Ru2 Sc1 Y2 [Cmmm] / ML-r2SCAN / elastic constant C33: 125 GPa
Al1 F2 [Cmce] / ML-HSE06 / refractive index: 1.504
Mg2Nb3Zn3Pd6 [I4/m], neutral Zn vacancy / ML-r2SCAN / change in net magnetic moment per vacancy: 0.006 Bohr magnetons
Ir1 Ru1 Y2 [P4/mmm] / ML-r2SCAN / interband imaginary permittivity ε″ at 1.25 eV: 16.2
Co1 O4 V1 [Imma], temperature: 300 K / ML-r2SCAN+U / c-axis phonon thermal conductivity kph: 17.9 W m-1 K-1
O6 Ru1 Sr4 [R-3c], (01-12) surface, from the bulk band edges / ML-r2SCAN / electron affinity χ: 1.67 eV
Al2 O6 Te1 [Imma], (121) surface, from the bulk band edges / ML-HSE06 / electron affinity χ: 4.74 eV
Ba1 Mg1 Te2 [Pnma], barium-site lanthanum, in the growth limit that most favours this defect / ML-r2SCAN+rVV10 with HSE06 band edges (remark: further charges may be stable) / formation energy at the VBM for charge state -1: 2.83 eV
RhN2 [Pnnm] / ML-r2SCAN / g(EF): 0.352 per eV per atom
Ag1 Ga1 O4 Sn4 [R-3m] / ML-r2SCAN+rVV10 / predicted band-gap energy (incl. SOC): 0.01 eV
Ag5 Mn9 Rh6 [I4_1/a] / ML-r2SCAN / interband imaginary permittivity ε″ at 1.25 eV: 36.8
KEuSiS4 [P21/m] / ML-r2SCAN / atomic volume: 25.5 Å^3/atom